non-crystalline Ge0.12As0.25S0.63 was studied in an ML model of a learned potential, where its mass density (ρ) equals 2.74 g/cc.
the junction between GaAs1−xSbx (x = 0.6875) and Hg0.0625Cd0.9375S0.8125Se0.0625Te0.125, (110) orientation, at the in-plane lattice constant of InP was studied in ML-HSE06 + SOC (remark: this method failed a lab check), where its valence band lineup (GaAs0.3125Sb0.6875 measured from Hg0.0625Cd0.9375S0.8125Se0.0625Te0.125) equals 1.46 eV.
monolayer BiOCl contacted by Ru(11-20) was studied in ML-r2SCAN+rVV10 with HSE06 band edges (remark: this method failed a lab check), where its barrier height Φ_Bn equals -0.35 eV.
Within ML-HSE06 + SOC, the junction between InAs and In0.1875Ga0.8125As0.125Sb0.875, (001) orientation, at the in-plane lattice constant of GaSb (remark: this method failed a lab check) is found to have a conduction band lineup (In0.1875Ga0.8125As0.125Sb0.875 measured from InAs) of 0.67 eV.
Within ML-r2SCAN+rVV10, Hg(IO3)(OH) in Cc is found to have a predicted bandgap of 3.06 eV.
Within ML-HSE06, Nd8Y3TmN4O12 in I4mm (remark: 4f levels left out) is found to have a predicted bandgap of 1.91 eV.
Within ML-r2SCAN, the (0001) AlFe6Zr4Si surface in P-3m1, no. 164 is found to have a workfunction of 3.48 eV.
Within ML-r2SCAN, LuRa2SbO6 in Fm-3m, no. 225 (remark: without LO-TO splitting) is found to have a highest-frequency Γ mode without LO–TO splitting of 730 cm^-1.
Within ML-r2SCAN+rVV10 with HSE06 band edges, monolayer ZrSe2 contacted by Au(111) (remark: this method failed a lab check) is found to have a barrier height Φ_Bn of 0.26 eV.
Within ML-r2SCAN with HSE06 band edges, a ScPt3 contact to GaP(100) (remark: this method failed a lab check) is found to have a barrier height Φ_Bn of 1.04 eV.
Within ML-r2SCAN, InScAu2O4 in R-3m, no. 166 is found to have a bulk modulus B of 146 GPa.
Immm CsO(011) on Fm-3m HfO2(111) was studied in ML-r2SCAN+rVV10 with HSE06 band edges, where its valence band lineup (CsO measured from HfO2) equals 4.54 eV.
non-crystalline Ti0.56Y0.34Ta0.1O1.88 was studied in ML-r2SCAN+rVV10 (remark: a learned potential made the glass), where its Young's modulus of elasticity equals 119 GPa.
Within ML-r2SCAN with HSE06 band edges, a NiAs2 contact to AlN(10-10) (remark: this method failed a lab check) is found to have a barrier height Φ_Bn of 2.69 eV.
the (110) ZnCe surface in Pm-3m, no. 221 was studied in an ML model of the study of adsorption in HSE06+D4 (starting from r2SCAN's structures), where its E_ads of COOH (HSE06+D4) equals -2.27 eV.
Au5PtCa6 in Cmmm, no. 65 was studied in ML-HSE06, where its predicted bandgap equals 0.00 eV.
Within ML-r2SCAN+rVV10, SiB3N4 in R-3m, no. 166 is found to have a modulus of rigidity of 90 GPa.
non-crystalline Sn0.51W0.22Zn0.17In0.1O2 was studied in ML-r2SCAN+rVV10 (remark: a learned potential made the glass), where its per-atom formation energy equals -1.87 eV per atom.
MnCu3LiSe4 in P-43m, no. 215 was studied in ML-r2SCAN+rVV10, where its heat of formation equals -0.52 eV per atom.
Within ML-r2SCAN with HSE06 band edges, Y on the Cd site in CdCu2GeSe2S2 in C2, no. 5 (remark: further charges may be stable) is found to have a (+/0) donor level above the valence band of 1.21 eV.
Within ML-r2SCAN, Co3InTa2Sc7Ge2S4 in P-3m1, no. 164 is found to have a modulus of rigidity of 67 GPa.
non-crystalline Al0.23B0.77 (1.993 g/cm3) was studied in ML-r2SCAN+rVV10 (remark: a learned potential made the glass), where its per-atom formation energy equals 0.23 eV per atom.
Within ML-r2SCAN+rVV10, the (100) surface of TaAg3Po4 in P-43m is found to have an E_vac − E_VBM of 4.24 eV.
PdNi4W in F-43m, no. 216 was studied in ML-r2SCAN, where its bulk modulus B equals 262 GPa.